Surrogate-model predictions (not first-principles results)

Q: What does an ML model of a dielectric-dependent hybrid + spin-orbit coupling give for the KNbO<sub>3</sub>/BaZr<sub>0.75</sub>Ge<sub>0.25</sub>O<sub>3</sub> heterojunction, strained to KNbO<sub>3</sub> (001) (remark: this method failed a lab check)?
A: The electron barrier from the first layer into the second is 2.42 eV.

Task: estimate the ML-r2SCAN result for tetragonal Ni<sub>7</sub>SiAu<sub>2</sub>P<sub>2</sub> (I4/mmm).
Answer: predicted band gap 0.00 eV

Task: estimate the ML-r2SCAN result for orthorhombic YSc<sub>3</sub>Ga<sub>2</sub> (Pmc2<sub>1</sub>).
Answer: plasma frequency 1.71 eV

Task: estimate the ML-r2SCAN result for monoclinic BeGaAlSiN<sub>4</sub> (Pc).
Answer: electronic permittivity by r2SCAN 4.52

Q: What does ML-HSE06 give for monoclinic Ca<sub>6</sub>Pt<sub>3</sub>Sb (P2<sub>1</sub>/m)?
A: The predicted band gap is 0.00 eV.

Task: estimate the ML-HSE06 result for the Se<sub>Sc</sub> defect in rhombohedral ScAsSe<sub>3</sub> (R3m) (remark: further charges may be stable).
Answer: transition level above valence band (0/-1) 0.52 eV

Q: What does ML-r2SCAN give for monoclinic Hf<sub>3</sub>Co<sub>2</sub>Ge<sub>4</sub> (C2/m)?
A: The plasma frequency is 2.26 eV.

Task: estimate the ML-r2SCAN+rVV10 with HSE06 band edges result for a CoS<sub>2</sub>(100) contact on BeAl<sub>2</sub>O<sub>4</sub>(010) (remark: this method failed a lab check).
Answer: electron barrier 4.51 eV

Task: estimate the ML-r2SCAN result for orthorhombic SrCaCdP<sub>2</sub> (Amm2).
Answer: electronic permittivity by r2SCAN 8.4

Task: estimate the ML-r2SCAN+rVV10 result for SnS(100) covered by LaLuO<sub>3</sub>(001) (remark: this method failed a lab check).
Answer: work of separation 0.75 J/m²

Task: estimate the ML model of a dielectric-dependent hybrid + spin-orbit coupling result for the β-Al<sub>0.5</sub>Ga<sub>1.5</sub>O<sub>3</sub>/β-LuInO<sub>3</sub> heterojunction, strained to β-AlIn<sub>0.25</sub>Ga<sub>0.75</sub>O<sub>3</sub> (−201) (remark: this method failed a lab check).
Answer: hole barrier from the first layer into the second -0.85 eV

Task: estimate the ML-r2SCAN result for LaSn<sub>3</sub> in contact with diamond(111).
Answer: interface energy 3.11 J/m²

Task: estimate the ML-r2SCAN result for monoclinic MnO<sub>2</sub>(60-1) (C2).
Answer: surface energy 1.09 J/m2

Q: What does ML-r2SCAN give for melt-quenched amorphous hafnium silicon oxynitride (Si/(Hf+Si) = 0.5, N/(N+O) = 0.12) (remark: a learned potential made the glass)?
A: The static dielectric constant is 10.7.

Task: estimate the ML-HSE06 result for tetragonal YCr<sub>2</sub>Se<sub>4</sub> (I4<sub>1</sub>/amd).
Answer: formation energy -1.21 eV/atom

Task: estimate the ML-PBEsol result for tetragonal CaRhSiN (P4/nmm).
Answer: phonon-limited resistivity at 300 K 27.9 μΩ cm